Properties predicted by machine learning for materials that may not exist (not first-principles results)

Al3IrNi2Zr3 [P-62m, #189]
functional: ML-r2SCAN
shear sound velocity: 2.68 km/s

tetragonal Si3Ge(112) [diamond structure (110)]/cubic PoO2(110) junction
functional: ML-r2SCAN+rVV10 with HSE06 band edges
conduction-band edge of the film above that of the substrate: 0.68 eV

PdCu2As [Pmmn]
functional: ML-r2SCAN+rVV10
DOS at E_F: 0.324 per eV per atom

OSb2Y2 [C2/m, #12]
functional: ML-r2SCAN+rVV10
DOS at E_F: 0.162 per eV per atom

GaSb [P63mc, #186], Sb-site Bi, at the defect's most favorable μ limit
functional: ML-r2SCAN+rVV10 with HSE06 band edges
remark: further charges may be stable
charge-state 0 formation energy (E_F at the VB maximum): 0.21 eV

C7H19BrN2 [P21, #4]
functional: ML-r2SCAN+rVV10 shifted to the HSE06 gap
absorption threshold for vertical transitions at α = 10 μm⁻¹: 6.87 eV

Ni(OH)Ag [P212121]
functional: ML-r2SCAN
F_vib(1000 K): -214 meV per atom

YCaMgGa [F-43m]
functional: ML-r2SCAN
elastic constant C44: 45.9 GPa

BaCo2O16PtV4 [P-3, #147]
functional: ML-r2SCAN+U
m_e* in the ab plane: 11.4 m_0

O5PSb [P-1, #2]
functional: ML-r2SCAN shifted to the HSE06 gap
absorption threshold for vertical transitions at α = 10 μm⁻¹: 6.08 eV

Br6GaNa2Np [R3, #146]
functional: ML-r2SCAN+rVV10 shifted to the HSE06 gap
birefringence Δn at 589 nm: 0.0105

NiPtTeO6 [P1], at 300 K
functional: ML-r2SCAN+U
100 × τ_4ph⁻¹/τ_total⁻¹ for heat-carrying modes: 3.55

I4/mmm Mn3Ga(100) on Im-3m W(110)
functional: ML-r2SCAN+rVV10
junction contact potential: -0.54 eV

TaGe [Cmcm]
functional: ML-r2SCAN
ZPE: 30.3 meV per atom

PdPt2Ta2 [Pbam, #55]
functional: ML-r2SCAN
visible light transmittance of a 10 nm film: 21.3 %

F4ScTl [C2/c, #15]
functional: ML-r2SCAN
highest longitudinal-optic mode frequency at the Brillouin zone centre: 601 1/cm